Surrogate-model predictions

compound; symmetry; system; theory; remark; result
α-Al₂O₃; No. 167; Fe_Al-Zn_Al complex; surrogate HSE06; shallow levels aren't counted; ε(0/1+) − Ev 0.95 eV
wurtzite AlN; -; I_N-Liᵢ complex; ML-estimated HSE06; -; association energy (energy cost of separating the pair) for (I_N–Liᵢ)³⁺ formed from I_N²⁺ + Liᵢ¹⁺ -0.8 eV
ZB InP; -; Sc_In-Naᵢ complex; ML-predicted HSE06; -; association energy (energy cost of separating the pair) for Fermi energy at mid-gap 0.03 eV
rutile SnO2; P42/mnm; Ca on Sn's site next to Se on O's site; ML-HSE06; -; association energy (energy cost of separating the pair) for (Ca_Sn–Se_O)⁰ formed from Ca_Sn⁰ + Se_O⁰ 2.44 eV
Nb; Im-3m; F migration by the interstitial mechanism, bcc; ML-r2SCAN; -; migration barrier 0.76 eV
Si-I; -; Clᵢ-Liᵢ complex; ML-HSE06; -; association energy (energy cost of separating the pair) for Fermi energy at mid-gap -0.04 eV
zinc-blende GaP; F-43m; W on Ga's site next to interstitial F; surrogate HSE06; shallow levels aren't counted; ε(0/1+) − Ev 0.88 eV
zinc blende CdTe; -; Be_Cd-Oᵢ complex; surrogate HSE06; -; association energy (energy cost of separating the pair) for neutral defects 0.34 eV
4H-SiC; -; Pt_C-Sb_C complex; ML-estimated HSE06; -; association energy (energy cost of separating the pair) for neutral defects 1.45 eV
2H-WSe₂; -; Br_Se-Sn_W complex; ML-estimated HSE06; -; association energy (energy cost of separating the pair) for (Br_Se–Sn_W)¹⁻ formed from Br_Se¹⁺ + Sn_W²⁻ 1.05 eV
HfO₂; No. 29; Sc_Hf-Fᵢ complex; surrogate HSE06; shallow levels aren't counted; Ec − ε(0/1+) 5.51 eV
argutite (GeO₂); -; Coᵢ-Cuᵢ complex; ML-HSE06; shallow levels aren't counted; ε(0/1+) − Ev 3.49 eV